Estimates for ideal, clean interfaces

{"compound": "tetragonal SrNb4O6(001)/body-centered tetragonal indium(110) interface", "method": "surrogate r2SCAN+rVV10", "ideal work of separation [J/m^2]": 0.88}
{"compound": "Pm-3m YMg(110) on C2/c ZnSiO3(110)", "method": "surrogate r2SCAN+rVV10", "remark": "this method failed a lab check: work of separation", "ideal work of separation [J/m^2]": 2.16}
{"compound": "cubic zinc sulfide (110)/antiperovskite Sr3BiN(110) interface", "method": "surrogate r2SCAN+rVV10", "ideal work of separation [J/m^2]": 1.04}
{"compound": "Pm-3n Nb3Au(100) on P2/c GdTaO4(001)", "method": "surrogate r2SCAN+rVV10", "remark": "this method failed a lab check: work of separation", "ideal work of separation [J/m^2]": 2.5}
{"compound": "Pmmm KAuO2(011) on Pnma SrY2O4(100)", "method": "surrogate r2SCAN+rVV10", "ideal work of separation [J/m^2]": 0.71}
{"compound": "cubic cobalt disilicide (110)/cubic LiZn(110) interface", "method": "surrogate r2SCAN+rVV10", "ideal work of separation [J/m^2]": 2.61}
{"compound": "γ′-Cu3Al(100)/tetragonal barium trisulfide (100) interface", "method": "surrogate r2SCAN+rVV10", "remark": "this method failed a lab check: work of separation", "ideal work of separation [J/m^2]": 1.54}
{"compound": "P-3m1 TiSe2(0001) on Pm-3n Nb3Ge(111)", "method": "surrogate r2SCAN+rVV10", "ideal work of separation [J/m^2]": 2.33}